Estimates, from a fitted model

# ML-estimated band-gap energy [eV]
CuLa2KSe4 is 1.83
Cs3Sb0.75As0.25 is 1.18
Cu4Hf3Se13.98S0.02 is 1.01
K0.15Cs0.85Sn2InSe6 is 1.87
InP0.99As0.01 is 1.36
SnCs2As2S9 is 2.27
Sb3BWO9 is 3.08
Ir2HgS4 is 1.20
Cd0.93Mg0.07CO3 is 4.87
Be0.6Cd0.4F2 is 7.92
K5Bi(BaS3)4 is 1.92
Ga0.92Al0.08P is 2.27
Sr2Ge0.9Si0.1 is 0.94
LiAg3Sb2P2O10 is 3.31
CdZrNa2S4 is 2.67
C4Cd7Cs19H19N4Se19 is 2.43
Cs1.9Rb0.1Hg3I8 is 2.51
CaMgS7V2 is 1.41
GaSb0.88Bi0.12 is 0.40
K0.6Na0.4H is 4.86
PbTiYb2O6 [Pnma] is 3.30
AlBa3ClO10Sc4 is 5.16
CdMnGeSe4 is 2.00
Sb0.79In0.21SeI is 1.60